Machine-learning estimates, not calculations

1. orthorhombic CaH$_{2}$ (100)/γ-Ca$_{2}$GeO$_{4}$ (100) stack: estimated r2SCAN+rVV10 interface separation energy 0.7 J m-2
2. Fm-3m Co2MnGa(110) on P-3m1 Ag2F(10-10): estimated r2SCAN+rVV10 interface separation energy 2.2 J m-2
3. tetragonal MnIr (110)/cubic Laves phase HfMo$_{2}$ (110) stack: estimated r2SCAN+rVV10 interface separation energy 4.6 J m-2
4. Chevrel-phase Mo$_{3}$Te$_{4}$ (10$\bar{1}$1)/β-Ta$_{2}$N (10$\bar{1}$0) stack: estimated r2SCAN+rVV10 interface separation energy 2.3 J m-2
5. rhombohedral KLuS$_{2}$ (0001)/orthorhombic InPO$_{4}$ (010) stack: estimated r2SCAN+rVV10 interface separation energy 0.6 J m-2
6. P63/mmc Re(0001) on Imma BaPbO3(121): estimated r2SCAN+rVV10 (remark: this method failed a lab check: work of separation) interface separation energy 3.5 J m-2
7. cubic TaN (100)/cubic BaTe (100) stack: estimated r2SCAN+rVV10 (remark: this method failed a lab check: work of separation) interface separation energy 0.8 J m-2
8. P63/mmc Ti2GaC(0001) on P63/mmc Ru(0001): estimated r2SCAN+rVV10 interface separation energy 5.6 J m-2
9. hexagonal Hf$_{5}$Al$_{3}$N (10$\bar{1}$0)/monoclinic Cu$_{2}$SiSe$_{3}$ (010) stack: estimated r2SCAN+rVV10 (remark: this method failed a lab check: work of separation) interface separation energy 2.1 J m-2
10. rhombohedral NiS (11$\bar{2}$0)/hexagonal MoP (10$\bar{1}$1) stack: estimated r2SCAN+rVV10 interface separation energy 2.6 J m-2
11. Al$_{3}$Sc (111)/orthorhombic perovskite-type SrSnO$_{3}$ (001) interface: estimated r2SCAN+rVV10 (remark: this method failed a lab check: a work of adhesion's change between two substrates) work of interfacial separation per unit area 3.1 J m-2
12. Pm-3m BaNbO3(111) on R-3m PtTe(0001): estimated r2SCAN+rVV10 interface separation energy 1.7 J m-2
13. cubic ScPt$_{3}$ (100)/orthorhombic PtGe$_{2}$ (110) stack: estimated r2SCAN+rVV10 interface separation energy 3.2 J m-2
14. NaCl-type ThSe (100)/hexagonal HfB$_{2}$ (10$\bar{1}$1) stack: estimated r2SCAN+rVV10 interface separation energy 2.2 J m-2
15. Os (0001)/rock salt-type KBr (110) interface: estimated r2SCAN+rVV10 (remark: this method failed a lab check: a work of adhesion's change between two substrates) work of interfacial separation per unit area 0.5 J m-2
16. orthorhombic CsS (010)/SiO$_{2}$ (101) [I$\bar{4}$2d] stack: estimated r2SCAN+rVV10 interface separation energy 1.7 J m-2
17. Nb (110)/wolframite-type InTaO$_{4}$ (010) interface: estimated r2SCAN+rVV10 (remark: this method failed a lab check: a work of adhesion's change between two substrates) work of interfacial separation per unit area 2.7 J m-2
18. C49 HfGe$_{2}$ (010)/tetragonal Nb$_{3}$Si$_{2}$ (111) stack: estimated r2SCAN+rVV10 interface separation energy 3.2 J m-2
19. body-centered cubic Li (111)/rhombohedral KSmS$_{2}$ (10$\bar{1}$4) stack: estimated r2SCAN+rVV10 (remark: this method failed a lab check: work of separation) interface separation energy 0.9 J m-2
20. cubic GaSb (100)/cubic HfPdSn (100) stack: estimated r2SCAN+rVV10 interface separation energy 2.6 J m-2
21. hexagonal MnAs (10$\bar{1}$0)/orthorhombic Ir$_{3}$Si$_{4}$ (100) stack: estimated r2SCAN+rVV10 interface separation energy 2.5 J m-2
22. P-3m1 Ta2C(01-11) on Pnma SrRuO3(100): estimated r2SCAN+rVV10 interface separation energy 3.7 J m-2
23. Pm-3m NbRh3(110) on Fm-3m Pd(111): estimated r2SCAN+rVV10 interface separation energy 4.4 J m-2
24. cubic PtSn$_{2}$ (111)/anti-ThCr2Si2-type Gd$_{2}$BiO$_{2}$ (101) stack: estimated r2SCAN+rVV10 interface separation energy 0.8 J m-2
25. monoclinic ZrTe$_{3}$ (001)/monoclinic Li$_{3}$TaO$_{4}$ (001) stack: estimated r2SCAN+rVV10 (remark: this method failed a lab check: work of separation) interface separation energy 0.3 J m-2
26. cubic Rb$_{2}$Se (111)/orthorhombic LaGaO$_{3}$ (110) stack: estimated r2SCAN+rVV10 interface separation energy 0.8 J m-2
27. α-Ta (110)/cubic Mg$_{3}$P$_{2}$ (110) stack: estimated r2SCAN+rVV10 (remark: this method failed a lab check: work of separation) interface separation energy 2.6 J m-2
28. cubic LaTe (100)/tetragonal Ba$_{2}$Nb$_{5}$O$_{9}$ (001) stack: estimated r2SCAN+rVV10 interface separation energy 1.2 J m-2
29. hexagonal Zr (10$\bar{1}$1)/tetragonal ScPO$_{4}$ (100) stack: estimated r2SCAN+rVV10 (remark: this method failed a lab check: work of separation) interface separation energy 1.8 J m-2
30. tetragonal CuInS$_{2}$ (101)/orthorhombic Ba$_{2}$ZnSb$_{2}$ (010) stack: estimated r2SCAN+rVV10 interface separation energy 0.8 J m-2
31. tetragonal PbClF (001)/tetragonal Bi$_{2}$O$_{2}$Se (101) stack: estimated r2SCAN+rVV10 interface separation energy 0.3 J m-2
32. rhombohedral KYS$_{2}$ (10$\bar{1}$4)/tetragonal ThOTe (001) stack: estimated r2SCAN+rVV10 interface separation energy 0.4 J m-2